* Ru2InAlLa2Ca2 (P21/m): ML-r²SCAN ε_2 at 3 eV excluding the intraband (Drude) term 11.7
* Zn4K6La (P-6m2): ML-r²SCAN ε_2 at 3 eV excluding the intraband (Drude) term 3.10
* MnGaPd (F-43m): ML-r²SCAN ε_2 at 3 eV excluding the intraband (Drude) term 10.3
* Li6ZrBa (P4/mmm): ML-r²SCAN ε_2 at 3 eV excluding the intraband (Drude) term 4.17
* GaCaSrN (Cmcm): ML-r²SCAN ε_2 at 3 eV excluding the intraband (Drude) term 7.33
* ZnPdSc2 (P4/mmm): ML-r²SCAN ε_2 at 3 eV excluding the intraband (Drude) term 7.08
* AlInHf2 (P4/mmm): ML-r²SCAN ε_2 at 3 eV excluding the intraband (Drude) term 14.8
* Al2Ag (Fddd): ML-r²SCAN ε_2 at 3 eV excluding the intraband (Drude) term 11.2
* GaPd12Sc3 (P4/mmm): ML-r²SCAN ε_2 at 3 eV excluding the intraband (Drude) term 17.1
* SrMg11Ga (C2/m): ML-r²SCAN ε_2 at 3 eV excluding the intraband (Drude) term 4.82
* Al3Ru2La2 (C2/m): ML-r²SCAN ε_2 at 3 eV excluding the intraband (Drude) term 14.2
* Nb2RuGa3 (P63/mmc): ML-r²SCAN ε_2 at 3 eV excluding the intraband (Drude) term 16.6
* SrPd2Ge (Pnma): ML-r²SCAN ε_2 at 3 eV excluding the intraband (Drude) term 9.9
* Au10LaSr (Imm2): ML-r²SCAN ε_2 at 3 eV excluding the intraband (Drude) term 8.4
* Ir3Sn21Cu16Ca24 (Fm-3m): ML-r²SCAN ε_2 at 3 eV excluding the intraband (Drude) term 10.5
* Ba2TcPt3As4 (P-4m2): ML-r²SCAN ε_2 at 3 eV excluding the intraband (Drude) term 9.4
* Cd4Zn2Al4Sc5Hf5 (C2): ML-r²SCAN ε_2 at 3 eV excluding the intraband (Drude) term 12.2
* ZnYSi (P63/mmc): ML-r²SCAN ε_2 at 3 eV excluding the intraband (Drude) term 12.2
* InPd5 (Cmmm): ML-r²SCAN ε_2 at 3 eV excluding the intraband (Drude) term 9.8
* Rh5Co6Ti5 (P4/mmm): ML-r²SCAN ε_2 at 3 eV excluding the intraband (Drude) term 28.4
* Cu2GeTe3 (Cc): ML-r2SCAN+rVV10 ε_2 at 3 eV excluding the intraband (Drude) term 10.5
* Ru2TiTaNdLa (Immm): ML-r²SCAN ε_2 at 3 eV excluding the intraband (Drude) term 18.4
* Zr8C3O4 (C2/m): ML-r²SCAN ε_2 at 3 eV excluding the intraband (Drude) term 6.76
* Ta15Fe2Co4As3 (I4/mcm): ML-r²SCAN ε_2 at 3 eV excluding the intraband (Drude) term 19.5
* MgPt2Ga (P63/mmc): ML-r²SCAN ε_2 at 3 eV excluding the intraband (Drude) term 9.6
* Tl2Zr2C (P-3m1): ML-r²SCAN ε_2 at 3 eV excluding the intraband (Drude) term 14.3
* W4Nb3Ta8Mg (P4/nmm): ML-r2SCAN+rVV10 ε_2 at 3 eV excluding the intraband (Drude) term 16.6
* MnIn2AlSe6 (C2/c): ML-r2SCAN+rVV10 ε_2 at 3 eV excluding the intraband (Drude) term 5.34
* Hf2Ti2PdCS2 (P21/m): ML-r²SCAN ε_2 at 3 eV excluding the intraband (Drude) term 11.2
* Hg2ErLi (Fm-3m): ML-r²SCAN ε_2 at 3 eV excluding the intraband (Drude) term 10.6
* Pt13Ni5Cu4 (C2/m): ML-r²SCAN ε_2 at 3 eV excluding the intraband (Drude) term 11.8
* Sn2GaAl2In7 (Cmmm): ML-r²SCAN ε_2 at 3 eV excluding the intraband (Drude) term 6.97